| crystal | symmetry | system | functional | workfunction [eV] |
|---|---|---|---|---|
| Pt5Ga3 | Cmmm | (131) surface | ML-DFT-r2SCAN | 5.03 |